Learned estimates of DFT results for real and hypothetical materials (not first-principles results).

- CdCsHoTe3 (space group No. 63), N-on-Te substitution, growth conditions giving the lowest defect formation energy: ML-r²SCAN+rVV10 with HSE06 band edges (remark: further charges may be stable) formation energy (EF = Eg/2) 1.63 eV
- Mg3SeTe2 (space group No. 9), Ce-on-Mg substitution, growth conditions giving the lowest defect formation energy: ML-r²SCAN+rVV10 with HSE06 band edges (remark: further charges may be stable) formation energy (EF = Eg/2) 1.06 eV
- Cd2O2SeSi (space group No. 44), interstitial H, growth conditions giving the lowest defect formation energy: ML-r²SCAN with HSE06 band edges (remark: further charges may be stable) formation energy (EF = Eg/2) 1.04 eV
- Ca5Y12Nb14ZnO45 (space group Cmc21), O vacancy, in the growth that favours it most: ML-r²SCAN with HSE06 band edges (remark: further charges may be stable) formation energy (EF = Eg/2) 1.58 eV
- spinel titanium(IV) nitride, N-site vacancy, growth conditions giving the lowest defect formation energy: ML-r²SCAN with HSE06 band edges (remark: further charges may be stable) formation energy (EF = Eg/2) -0.25 eV
- In6Se7 (space group No. 11), Se self-interstitial, growth conditions giving the lowest defect formation energy: ML-r²SCAN with HSE06 band edges (remark: further charges may be stable) formation energy (EF = Eg/2) 1.28 eV
- Li2CN2 (lithium cyanamide) (space group No. 139), P-on-N substitution, growth conditions giving the lowest defect formation energy: ML-r²SCAN with HSE06 band edges (remark: further charges may be stable) formation energy (EF = Eg/2) 2.22 eV
- Sn3GeO8 (space group Immm), Al on Sn's site: an ML model of the study of a defect (r²SCAN, against HSE06's band edges) (remark: further charges may be stable) E_form (mid-gap Fermi level, growth conditions favoring the defect) 1.27 eV
- CaO5Zn4 (space group No. 156), N-on-O substitution, growth conditions giving the lowest defect formation energy: ML-r²SCAN with HSE06 band edges (remark: further charges may be stable) formation energy (EF = Eg/2) 2.09 eV
- AlIn3O6 (space group No. 148), In-site vacancy, growth conditions giving the lowest defect formation energy: ML-r²SCAN with HSE06 band edges (remark: further charges may be stable) formation energy (EF = Eg/2) 5.24 eV
- chalcopyrite AlGaP2, C-on-P substitution, growth conditions giving the lowest defect formation energy: ML-r²SCAN with HSE06 band edges (remark: further charges may be stable) formation energy (EF = Eg/2) 1.26 eV
- AgCu2P6 (space group No. 14), Ag-site vacancy, growth conditions giving the lowest defect formation energy: ML-r²SCAN+rVV10 with HSE06 band edges (remark: further charges may be stable) formation energy (EF = Eg/2) 0.33 eV
- KHF2 (potassium bifluoride) (space group No. 140), Ba-on-K substitution, growth conditions giving the lowest defect formation energy: ML-r²SCAN with HSE06 band edges (remark: further charges may be stable) formation energy (EF = Eg/2) 0.40 eV
- Cu2ZnSiS4 (copper zinc silicon sulfide) (space group No. 31), Fe-on-Cu substitution, growth conditions giving the lowest defect formation energy: ML-r²SCAN with HSE06 band edges (remark: further charges may be stable) formation energy (EF = Eg/2) 0.96 eV
- O9P2Ti2 (space group No. 2), O-site vacancy, growth conditions giving the lowest defect formation energy: ML-r²SCAN with HSE06 band edges (remark: further charges may be stable) formation energy (EF = Eg/2) -0.40 eV
- InVO4 (space group I41/a), interstitial In, in the growth that favours it most: ML-r²SCAN with HSE06 band edges (remark: further charges may be stable) formation energy (EF = Eg/2) 1.87 eV
- AlMgSSe (space group No. 24), Br-on-Se substitution, growth conditions giving the lowest defect formation energy: ML-r²SCAN with HSE06 band edges (remark: further charges may be stable) formation energy (EF = Eg/2) 0.65 eV
- KNaCu6S4 (space group P-1), Y on S's site, in the growth that favours it most: ML-r²SCAN with HSE06 band edges (remark: further charges may be stable) formation energy (EF = Eg/2) 4.02 eV
- GeIn2Te4 (space group No. 147), Ge self-interstitial, growth conditions giving the lowest defect formation energy: ML-r²SCAN with HSE06 band edges (remark: further charges may be stable) formation energy (EF = Eg/2) 0.91 eV
- P2Sr (space group No. 33), Sr self-interstitial, growth conditions giving the lowest defect formation energy: ML-r²SCAN+rVV10 with HSE06 band edges (remark: further charges may be stable) formation energy (EF = Eg/2) 2.44 eV
- Lu2O9Sb4 (space group No. 2), Sn-on-Sb substitution: an ML model of the study of a defect (r²SCAN+rVV10, against HSE06's band edges) (remark: further charges may be stable) E_form (mid-gap Fermi level, growth conditions favoring the defect) 1.06 eV
- praseodymium indate perovskite, Fe-on-In substitution, growth conditions giving the lowest defect formation energy: ML-r²SCAN with HSE06 band edges (remark: further charges may be stable) formation energy (EF = Eg/2) 0.41 eV
- SrY2O4 (strontium yttrium oxide) (space group No. 227), Tb-on-Sr substitution, growth conditions giving the lowest defect formation energy: ML-r²SCAN with HSE06 band edges (remark: further charges may be stable) formation energy (EF = Eg/2) -1.26 eV
- Mo3O10Sr (space group No. 14), Ta-on-Mo substitution, growth conditions giving the lowest defect formation energy: ML-r²SCAN with HSE06 band edges (remark: further charges may be stable) formation energy (EF = Eg/2) 1.83 eV
- Y2Si2O7 (yttrium disilicate) (space group No. 14), interstitial C: an ML model of the study of a defect (r²SCAN, against HSE06's band edges) (remark: further charges may be stable) E_form (mid-gap Fermi level, growth conditions favoring the defect) 4.90 eV
- PbHfO3 (lead hafnate) (space group No. 99), Hf-on-Pb antisite, growth conditions giving the lowest defect formation energy: ML-r²SCAN with HSE06 band edges (remark: further charges may be stable) formation energy (EF = Eg/2) 1.37 eV
- Ga3InN4 (space group No. 8), Mg-on-Ga substitution: an ML model of the study of a defect (r²SCAN, against HSE06's band edges) (remark: further charges may be stable) E_form (mid-gap Fermi level, growth conditions favoring the defect) 0.74 eV
- Ho3CuGeS7 (space group P63), interstitial Ne: an ML model of the study of a defect (r²SCAN, against HSE06's band edges) (remark: further charges may be stable) E_form (mid-gap Fermi level, growth conditions favoring the defect) 1.77 eV
- AsBi3S6 (space group No. 160), Bi-site vacancy, growth conditions giving the lowest defect formation energy: ML-r²SCAN+rVV10 with HSE06 band edges (remark: further charges may be stable) formation energy (EF = Eg/2) 0.74 eV
- AgY2InSe5 (space group Cmc21), O on Se's site, in the growth that favours it most: ML-r²SCAN with HSE06 band edges (remark: further charges may be stable) formation energy (EF = Eg/2) 1.24 eV
- Se8Sn2Zr3 (space group No. 12), Ni-on-Sn substitution, growth conditions giving the lowest defect formation energy: ML-r²SCAN+rVV10 with HSE06 band edges (remark: further charges may be stable) formation energy (EF = Eg/2) 0.92 eV
- Hg4BeSe5 (space group I-4), F on Se's site, in the growth that favours it most: ML-r²SCAN+rVV10 with HSE06 band edges (remark: further charges may be stable) formation energy (EF = Eg/2) 1.15 eV